tetragonal CoGa₃ (001) on cubic MgS (100) was studied in ML-r2SCAN+rVV10 (remark: this method failed a lab check), where its work of separation equals 0.8 J/m².
cubic Cu (111) on cubic BeTe (110) was studied in ML-r2SCAN+rVV10 (remark: this method failed a lab check), where its work of separation equals 1.1 J/m².
Within ML-r2SCAN+rVV10, tetragonal In (101) on cubic Rh₂P (111) (remark: this method failed a lab check) is found to have a work of separation of 2.3 J/m².
Within ML-r2SCAN+rVV10, Fm-3m Na2Se(111) on P41212 SiO2(101) (remark: this method failed a lab check) is found to have a work of separation of 1.2 J/m².
trigonal Sb₂Te (0001) on hexagonal Sc₂O₂S (0001) was studied in ML-r2SCAN+rVV10 (remark: this method failed a lab check), where its work of separation equals 0.3 J/m².
Within ML-r2SCAN+rVV10, P4/mmm CoPt(101) on R-3m Ba3P2O8(0001) (remark: this method failed a lab check) is found to have a work of separation of 0.6 J/m².
Pnma Ni2Si(001) on Fm-3m HgPo(100) was studied in ML-r2SCAN+rVV10 (remark: this method failed a lab check), where its work of separation equals 1.9 J/m².
Within ML-r2SCAN+rVV10, orthorhombic KO (111) on cubic Li (110) (remark: this method failed a lab check) is found to have a work of separation of 0.2 J/m².